Learned estimates of DFT results for materials that may not exist (not simulated directly)

[ML-r2SCAN shifted to the HSE06 gap] Bi2 Ca3 Mg1 O12 Ta2 (R3): limiting efficiency of a 0.5-micrometre-thick solar cell based on the direct absorption spectrum = 0.0 %
[ML-r2SCAN shifted to the HSE06 gap] Eu1 Ho1 Na2 O8 Sn2 (Pnma): limiting efficiency of a 0.5-micrometre-thick solar cell based on the direct absorption spectrum = 2.0 %
[ML-r2SCAN+rVV10 shifted to the HSE06 gap] C17H16O2W (P-1): limiting efficiency of a 0.5-micrometre-thick solar cell based on the direct absorption spectrum = 4.3 %
[ML-r2SCAN+rVV10 shifted to the HSE06 gap] ordered Cs0.5Na0.5AlBr4 (R-3): limiting efficiency of a 0.5-micrometre-thick solar cell based on the direct absorption spectrum = 0.0 %
[ML-r2SCAN+U shifted to the HSE06 gap] Ba3 F8 Li2 (Pna21): limiting efficiency of a 0.5-micrometre-thick solar cell based on the direct absorption spectrum = 0.0 %
[ML-r2SCAN shifted to the HSE06 gap] Bi15 In1 O24 (Pm): limiting efficiency of a 0.5-micrometre-thick solar cell based on the direct absorption spectrum = 2.5 %
[ML-r2SCAN shifted to the HSE06 gap] BaLi3Ca2Al3N6 (C2/c): limiting efficiency of a 0.5-micrometre-thick solar cell based on the direct absorption spectrum = 0.5 %
[ML-r2SCAN shifted to the HSE06 gap] Au2 O16 Os2 Rh1 Sc5 (P-1): limiting efficiency of a 0.5-micrometre-thick solar cell based on the direct absorption spectrum = 25.2 %
[ML-r2SCAN+U shifted to the HSE06 gap] K2MgSnO4 (C2): limiting efficiency of a 0.5-micrometre-thick solar cell based on the direct absorption spectrum = 0.0 %
[ML-r2SCAN+U shifted to the HSE06 gap] Ca1 F6 Ni1 Pd1 (P1): limiting efficiency of a 0.5-micrometre-thick solar cell based on the direct absorption spectrum = 0.4 %
[ML-r2SCAN+U+rVV10 shifted to the HSE06 gap] Fr3Be2Cl8 (Cm): limiting efficiency of a 0.5-micrometre-thick solar cell based on the direct absorption spectrum = 8.9 %
[ML-r2SCAN shifted to the HSE06 gap] HfGe7O16 (Fmmm): limiting efficiency of a 0.5-micrometre-thick solar cell based on the direct absorption spectrum = 0.0 %
[ML-r2SCAN shifted to the HSE06 gap] Ca2MgBi2W3O15 (Cc): limiting efficiency of a 0.5-micrometre-thick solar cell based on the direct absorption spectrum = 0.0 %
[ML-r2SCAN shifted to the HSE06 gap] In1 Na3 O8 V2 (C2/m): limiting efficiency of a 0.5-micrometre-thick solar cell based on the direct absorption spectrum = 0.0 %
[ML-r2SCAN shifted to the HSE06 gap] F6 I1 Pd1 (Pnnm): limiting efficiency of a 0.5-micrometre-thick solar cell based on the direct absorption spectrum = 7.0 %
[ML-r2SCAN shifted to the HSE06 gap] Ba1 I1 In1 O6 (P312): limiting efficiency of a 0.5-micrometre-thick solar cell based on the direct absorption spectrum = 0.0 %
[ML-r2SCAN+rVV10 shifted to the HSE06 gap] Ac1 Ag1 Se1 Te1 (R-3m): limiting efficiency of a 0.5-micrometre-thick solar cell based on the direct absorption spectrum = 14.7 %
[ML-r2SCAN+U shifted to the HSE06 gap] Ca3 Cl2 F45 Mn15 (P21/m): limiting efficiency of a 0.5-micrometre-thick solar cell based on the direct absorption spectrum = 12.6 %
[ML-r2SCAN shifted to the HSE06 gap] Cl2 F12 Sr7 (P-6): limiting efficiency of a 0.5-micrometre-thick solar cell based on the direct absorption spectrum = 0.0 %
[ML-r2SCAN shifted to the HSE06 gap] KHgScF6 (P312): limiting efficiency of a 0.5-micrometre-thick solar cell based on the direct absorption spectrum = 0.0 %
[ML-r2SCAN+U+rVV10 shifted to the HSE06 gap] F6 Ga1 Y1 (C2/m): limiting efficiency of a 0.5-micrometre-thick solar cell based on the direct absorption spectrum = 0.0 %
[ML-r2SCAN shifted to the HSE06 gap] Cl1 F5 Fr2 Re1 (I4mm): limiting efficiency of a 0.5-micrometre-thick solar cell based on the direct absorption spectrum = 0.1 %
[ML-r2SCAN+U shifted to the HSE06 gap] RbLuCaO3 (Cmcm): limiting efficiency of a 0.5-micrometre-thick solar cell based on the direct absorption spectrum = 0.0 %
[ML-r2SCAN shifted to the HSE06 gap] CsRhBr4 (P-1): limiting efficiency of a 0.5-micrometre-thick solar cell based on the direct absorption spectrum = 8.1 %
[ML-r2SCAN+rVV10 shifted to the HSE06 gap] ordered LiTe0.5SeS0.5 (Cc): limiting efficiency of a 0.5-micrometre-thick solar cell based on the direct absorption spectrum = 23.2 %
[ML-r2SCAN+rVV10 shifted to the HSE06 gap] C5H8BrN3 (P21/c): limiting efficiency of a 0.5-micrometre-thick solar cell based on the direct absorption spectrum = 0.0 %
[ML-r2SCAN+U shifted to the HSE06 gap] F6 Mn1 V1 (P-1): limiting efficiency of a 0.5-micrometre-thick solar cell based on the direct absorption spectrum = 12.9 %
[ML-r2SCAN+U+rVV10 shifted to the HSE06 gap] Br4 Co1 Rb2 (P21/m): limiting efficiency of a 0.5-micrometre-thick solar cell based on the direct absorption spectrum = 0.0 %
[ML-r2SCAN+rVV10 shifted to the HSE06 gap] C13H10Br4O4 (P-1): limiting efficiency of a 0.5-micrometre-thick solar cell based on the direct absorption spectrum = 0.1 %
[ML-r2SCAN+U shifted to the HSE06 gap] Ca3 Mn1 Mo2 O12 V2 (R3m): limiting efficiency of a 0.5-micrometre-thick solar cell based on the direct absorption spectrum = 25.9 %
[ML-r2SCAN shifted to the HSE06 gap] KLaFe(CN)6 (potassium lanthanum ferrocyanide) (P-31c): limiting efficiency of a 0.5-micrometre-thick solar cell based on the direct absorption spectrum = 0.0 %
[ML-r2SCAN+rVV10 shifted to the HSE06 gap] Al3 Na3 Rb7 Sb7 (Ibam): limiting efficiency of a 0.5-micrometre-thick solar cell based on the direct absorption spectrum = 24.4 %